Neither calculated nor measured, every value below is a machine-learned model's estimate of what the named method would find. Some random noise has been added.

The estimated HSE06 functional places the association energy (positive means attraction) for neutral defects for a Pt–Ni defect pair (Pt_i–Ni_i) in rutile SnO2 (P42/mnm) at 1.18 eV.
System: the Cd_Al–V_O complex in rhombohedral perovskite LaAlO3; functional: estimated HSE06; binding energy of the complex (neutral pair from neutral constituents, isolated defects minus complex): about 5.0 eV.
The estimated HSE06 prediction for the complex binding energy (neutral pair from neutral constituents, > 0 is attractive) of a chromium–selenium defect pair (Cr_Zn–Se_O) in wurtzite zinc oxide is -0.3 eV.
With exchange and correlation described by estimated HSE06, the E_bind (neutral defects, positive = bound) for the (Fe(i) + Fe(Ge)) complex in rutile GeO2 is 4.1 eV.
Estimated HSE06 puts the Eb (isolated defects minus complex) for neutral defects for Ag on Ga's site next to interstitial O in β-Ga2O3 (C2/m) at 0.39 eV.
Density functional theory with estimated HSE06 puts the pair binding energy (energy cost of separating the pair) for neutral defects for a nearest-neighbor P_{O}–Ag_{i} pair in α-SnO (P4/nmm) at 1.37 eV.
At the estimated HSE06 level, the pair binding energy (neutral pair from neutral constituents, positive means attraction) for the chlorine-chlorine pair (Clᵢ–Cl_O) in rutile germanium dioxide (P4₂/mnm) is about 2.15 eV.
We consider Al-site W paired with the Ag interstitial (W$_{\mathrm{Al}}$–Ag$_{\mathrm{i}}$) in alpha-Al$_2$O$_3$ (R$\bar{3}$c), for which the estimated HSE06 binding energy (positive if they attract) (between neutral defects) is about 0.7 eV.
The estimated HSE06 prediction for the binding energy (neutral defects, positive = bound) of a complex of an interstitial carbon atom and an interstitial copper atom (C_i–Cu_i) in rutile germania (P42/mnm) is about 1.5 eV.
The binding energy (positive if they attract) (between neutral defects) obtained with estimated HSE06 for Re on Al's site next to Y on Al's site in theta-Al2O3 (C2/m) is 1.1 eV.
